Estimated by a model fitted to DFT

## m-HfO2, V_Hf–O_i
ML-HSE06 results
remark: shallow levels aren't counted
transition level above valence band (-4/-6): 3.42 eV

## alpha-Al2O3, Ca_Al–Sn_Al
ML-estimated HSE06 results
remark: shallow levels aren't counted
transition level above valence band (+2/+1): 0.32 eV